Estimates from a network trained on simulations for possibly hypothetical materials (not calculations).

amorphous silicon calcium oxynitride (Ca/(Si+Ca) = 0.41, N/(N+O) = 0.27)
functional: ML-r2SCAN with HSE06's shift
remark: a learned potential made the glass; this method failed a lab check
predicted Tauc gap: 5.32 eV

O5V2 in #85
functional: ML-r2SCAN+U+rVV10
bulk modulus B: 45.1 GPa

RbSe6TaW2 in #189
functional: ML-r2SCAN+rVV10
effective mass of electrons: 0.92 m_e

O6Sn2V in #4
functional: ML-HSE06 hybrid DFT
predicted E_gap: 2.55 eV